In place of calculations or measurements, all entries below give a machine-learned model's estimate of what the named method would yield. Some random noise has been added.

Estimated binding energy (cost of moving the two defects far apart, all species neutral) for Sc on the Cu sublattice as a nearest neighbour of a single Zr interstitial in cuprite Cu2O (estimated HSE06): 1.70 eV.
In this work, the segregation energy (negative when the best interface site is more stable than a site inside the semiconductor) for a single C atom replacing Si at the interface of Pd2Ga (relaxed from COD 8102983) on Si(110) (remark: an idealized interface) at the estimated r2SCAN level is -0.68 eV.
For one W atom in an interstitial position at the buried interface of amorphous Hf0.6Mg0.4O1.6-covered Si(001) (remark: an idealized interface; a learned potential made the glass), the estimated r2SCAN energy of segregation (dopant at the optimal interface site minus dopant in the semiconductor) is -0.1 eV.
We consider one Al atom in an interstitial position and one F atom in place of a host Ge atom on neighbouring sites in SiGe (remark: all defects neutral), for which the estimated HSE06 defect-defect binding energy is about 3.7 eV.
Using estimated r2SCAN, we find that the work of adhesion (energy per area to part the interface into relaxed surfaces, leaving the impurity where the energy is lower) for the Au(111)/ReO3(110) (rhenium trioxide structure) boundary decorated with 5.1 atoms/nm² of S (remark: not checked against measurements) is about 0.1 J/m².
As for Hf(0001) in contact with HfO2(111) (baddeleyite structure) across an interface containing 5.5 H atoms per square nanometre (remark: not checked against measurements), the work of adhesion (energy per area to part the interface into relaxed surfaces, leaving the impurity where the energy is lower) with estimated r2SCAN comes out at 1.41 J/m².
